Estimates for ideal, clean interfaces

cubic titanium nitride (100)/orthorhombic thallium(III) fluoride (010) stack by surrogate r2SCAN+rVV10 (remark: this method failed a lab check: work of separation) -> interface separation energy 4.06 J m-2
bismuth(0001) on a tellurium dioxide (101) substrate by surrogate r2SCAN+rVV10 (remark: this method failed a lab check: a work of adhesion's change between two substrates) -> work of interfacial separation per unit area 0.27 J m-2
Pnma IrSi(011) on P6/mmm YCu5(0001) by surrogate r2SCAN+rVV10 -> interface separation energy 3.39 J m-2
trigonal ditantalum nitride (11-2-1)/cubic PrCd(111) stack by surrogate r2SCAN+rVV10 -> interface separation energy 2.71 J m-2